Surrogate-model predictions

Within surrogate r²SCAN+rVV10, Ca(111) on Al-terminated Ti2AlN(0001) (211 MAX structure) (remark: this method has passed no lab check, and failed one on pairs that react) is found to have a work of separation of 1.7 J/m².
Within surrogate r²SCAN+rVV10, orthorhombic PdGe(101)/pyrite-type PdAs2(100) is found to have a work of separation of 1.7 J/m².
cubic YMg(110)/orthorhombic Bi2GeO5(100) was studied in surrogate r²SCAN+rVV10 (remark: this method failed a lab check: work of separation), where its work of separation equals 3.9 J/m².
tetragonal Ni3P(100)/kesterite-type Cu2ZnGeTe4(001) was studied in surrogate r²SCAN+rVV10 (remark: this method failed a lab check: work of separation), where its work of separation equals 2.2 J/m².
Within surrogate r²SCAN+rVV10, hexagonal K3Sb(0001)/orthorhombic NaAlF4(010) is found to have a work of separation of 0.4 J/m².
Within surrogate r²SCAN+rVV10, hexagonal WSe2(0001)/pyrite-type PtAs2(110) is found to have a work of separation of 0.3 J/m².
Within surrogate r²SCAN+rVV10, cubic CsPbF3(110)/rhombohedral AlF3(10-14) is found to have a work of separation of 1.3 J/m².
I-42d ZnSiAs2(110) on Cmcm InBr(110) was studied in surrogate r²SCAN+rVV10, where its work of separation equals 0.5 J/m².
Within surrogate r²SCAN+rVV10, tetragonal TaO2(110)/face-centered cubic Al(111) is found to have a work of separation of 1.7 J/m².
Within surrogate r²SCAN+rVV10, orthorhombic HfSi2(021)/cubic TmMg(110) is found to have a work of separation of 3 J/m².
Pb(111) on W5Si3(101) (W5Si3 structure) was studied in surrogate r²SCAN+rVV10 (remark: this method has passed no lab check, and failed one on pairs that react), where its work of separation equals 1.8 J/m².
P63/mmc Co(10-10) on P4/mmm BaNb4O6(001) was studied in surrogate r²SCAN+rVV10, where its work of separation equals 2.1 J/m².
Ru(0001) on AlF3(11−20) (rhombohedral trifluoride structure) was studied in surrogate r²SCAN+rVV10 (remark: this method failed a lab check: a work of adhesion's change between two substrates), where its work of separation equals 0.4 J/m².
Within surrogate r²SCAN+rVV10, monoclinic Nb6C5(11-1)/tetragonal Pt3Ge(211) is found to have a work of separation of 4 J/m².
Within surrogate r²SCAN+rVV10, cubic LaMg(100)/trigonal CuScS2(11-20) (remark: this method failed a lab check: work of separation) is found to have a work of separation of 1.8 J/m².
body-centered cubic Na(100)/cubic TiC(100) was studied in surrogate r²SCAN+rVV10, where its work of separation equals 0.9 J/m².
Within surrogate r²SCAN+rVV10, tetragonal CdZnTe2(100) [zincblende (110)]/tetragonal MgF2(110) is found to have a work of separation of 0.5 J/m².
Within surrogate r²SCAN+rVV10, B35 CoSn(0001)/B2 NdCd(111) is found to have a work of separation of 3.4 J/m².
Within surrogate r²SCAN+rVV10, tetragonal SrGa4(103)/cubic Ir(111) is found to have a work of separation of 3.3 J/m².
Within surrogate r²SCAN+rVV10, trigonal Ni2In3(0001)/hexagonal MoSe2(0001) (remark: this method failed a lab check: work of separation) is found to have a work of separation of 0.5 J/m².
cubic PbSe(110)/orthorhombic Zn2SnO4(100) [spinel (110)] was studied in surrogate r²SCAN+rVV10, where its work of separation equals 1.2 J/m².
tetragonal Sn(100)/cubic ZnTe(100) was studied in surrogate r²SCAN+rVV10 (remark: this method failed a lab check: work of separation), where its work of separation equals 0.6 J/m².
Pu2C3-type Y2C3(110)/hexagonal close-packed Os(0001) was studied in surrogate r²SCAN+rVV10, where its work of separation equals 2.9 J/m².
Within surrogate r²SCAN+rVV10, hexagonal LaZn5(10-10)/orthorhombic RbO(011) (remark: this method failed a lab check: work of separation) is found to have a work of separation of 0.5 J/m².